Source of all values: a machine-learned model estimating the named method's output, not calculations or measurements. Some random noise has been added.

If you need the neutral-pair binding energy (positive when the pair is more stable than its separate neutral parts) for the O monovacancy directly beside P substituting for Zr in monoclinic ZrO2, ML-HSE06 gives about 0.5 eV.
Our ML-HSE06 estimate of the complex binding energy (sum of the two neutral formation energies minus that of the neutral pair) for the first-neighbour pair formed by an interstitial Au atom and the Ti_i defect in GaSb (F-43m) is 1.0 eV.
In the ML-HSE06 description of Hf at a site normally held by C and a single Cr interstitial in adjacent positions in the diamond lattice, the binding energy (drop in energy from two distant neutral defects to one neutral pair) is 3.22 eV.
Next is the 1NN complex of an added C atom on top of the layer with As at a site normally held by S in monolayer WS2 (remark: all defects neutral), where ML-HSE06 puts the defect-defect binding energy at about 0.3 eV.
For the Nb-on-Si substitution paired with the Zr vacancy at nearest-neighbour distance in zircon, ZrSiO4, the ML-HSE06 defect-pair binding energy (all species neutral, positive for attraction) is 5.9 eV.
For a system consisting of the nearest-neighbour pair of the Bi_Ge substitutional defect and a single Al interstitial in rutile GeO2, the ML-HSE06 association energy (energy released on pairing, with all species neutral) is about 0.66 eV.
If ML-HSE06 is used for an empty In lattice site and Co occupying one Ga site in adjacent positions in the crystalline InGaZnO4, with Ga and Zn ordered in rows lattice (remark: all defects neutral), the resulting pair binding energy is 0.6 eV.
The ML-HSE06 prediction for the binding energy (separated minus paired, all defects neutral) of a defect pair in C with interstitial Pd next to one H atom in an interstitial position is 2.9 eV.
The ML-HSE06 result for the complex binding energy (sum of the two neutral formation energies minus that of the neutral pair) of Ca occupying one Zr site adjacent to the Zr_i defect in ZrSiO4 is 8.2 eV.
The ML-HSE06 prediction for the binding energy (neutral pair relative to its separate neutral parts, positive if bound) of the Pt interstitial immediately neighbouring substitutional Bi on the In site in InGaZnO4 is 0.5 eV.
For zinc-blende InP with a single P vacancy sitting right next to the Sn_In substitutional defect (remark: all defects neutral), the pairwise binding energy at the ML-HSE06 level of theory is about 1.1 eV.
For a vacant B site next to Sb at a site normally held by N in bulk hexagonal BN, the binding energy (separated minus paired, all defects neutral) expected from ML-HSE06 is about 7.7 eV.
